At the ML-DFT (r2SCAN) level, AuCoGa8 (space group Pm-3m) shows a states at Fermi level of 0.360 per eV per atom. At the ML-HSE06+SOC level, the InxAl1−xP (x = 0.75)–GaAs1−xPx (x = 0.4375) heterointerface, coherently strained to (001)-oriented InP shows an estimated first layer's gap of 1.78 eV. According to ML-r2SCAN+U, CoRh2TeO8 (space group Cmmm) has a log moment slope with log volume of 0.22. According to ML-DFT (r2SCAN), HfNb2Cu (space group F-43m, No. 216) has a plasmonic quality −ε1/ε2 at 633 nm of 0.39.